At the ML-r²SCAN+rVV10 level, InPd2Pr in Fm-3m shows a C_abs/V of a small sphere in water (700–1350 nm) of 5.28 μm²/μm³.
According to ML-r2SCAN, Cu8In3La2Pt2 in I-4m2 has a calculated density of 9.9 g cm⁻³.
At the ML-r2SCAN level, Ir2ZrSi in I4/mmm shows a reflection dip wavelength λ_dip of 592 nm.
According to ML-r2SCAN, Ca2CoO6Sb in P2_1/c (evaluated at temperature T = 300 K) has a phonon thermal conductivity of 5.6 W m⁻¹ K⁻¹.
At the ML-r2SCAN level, Ag2ZnSnTe4 in I-4 shows an effective mass of holes in the c direction of 0.34 m_0.
According to ML-r2SCAN, Au2F8Sr in I422 has a ⟨ħω_LO⟩ of 35.2 meV.
At the ML-r2SCAN level, Fe4TiZn in F-43m shows an interband ε2 at 0.5 eV of 83.
At the ML-r2SCAN level, a neutral O vacancy in K2Ir2O7 in I41md shows a vacancy-induced change in total magnetic moment of 0.044 μ_B.
According to ML-r²SCAN+U+rVV10, NiSnF6 in P-31c has an energetic preference for ferromagnetism over the lowest-lying alternative ordering of -1 meV per magnetic atom.
According to ML-r2SCAN, NbRhV3 in R-3m has a C_abs/V of a small sphere in water (700–1350 nm) of 2.88 μm²/μm³.
According to ML-HSE06, ORb2 in P-3m1 has a bandgap calculated with spin–orbit coupling (SOC) of 2.61 eV.
According to ML-r2SCAN, CaLaCuSeS2 in Cmcm has an energy offset ΔE to the next same-spin valence band of 0.006 eV.
According to ML-r²SCAN+U, Ca2MnNbO6 in R-3m has an elastic constant C13 of 99 GPa.
At the ML-r2SCAN level, Ir2SrTi2 in I4/mmm shows a light transmittance τv of a 10 nm layer of 30.4 %.
According to ML-r²SCAN+rVV10, P63/mmc Ti3Al(10-10) on Fm-3m ScSb(100) has a minimum distance across the interface d_min of 2.68 Å.
At the ML-r²SCAN+rVV10 level, Mg5Si5P4N6 in P21/c shows an atomic volume of 13.9 Å³ per atom.